Rough figures, taken from calculations and perturbed at random.

The approximate DFT-HSE06 functional places the segregation energy from bulk Si for S_Ge or S_Si at the Si₀.₅Ge₀.₅/Si(001) interface (1.69×10¹⁴ cm⁻²) (remark: the alloy is an ordered stand-in) at -0.09 eV.
The approximate r2SCAN (VASP, relaxed) result for the n-SBH change of B substituting for Si in plane 3 (site 1, 4 Si neighbors) at the a-Ti₀.₃₃Si₀.₆₇/Si interface, sample 4 is about 0.58 eV.
Approximate DFT-r2SCAN predicts the lowest total energy found for defects 4.77 Å apart minus that of the nearest pair in the 0 charge state for Al on Hf's site next to F on O's site in monoclinic HfO2 (P21/c) to be about 0.59 eV.
Turning to RuAl(110) on Zr-ended ZrB2(0001) (aluminium diboride structure), the approximate r2SCAN+rVV10 interface separation energy amounts to 4.71 J m⁻².
Checked the approximate DFT-r2SCAN pairing energy for (Be_Ga–Ca_Ga)⁻ formed from Be_Ga⁰ + Ca_Ga⁻ (isolated defects minus complex) for Be on Ga's site next to Ca on Ga's site in beta-Ga2O3 (C2/m) and got 0.3 eV.
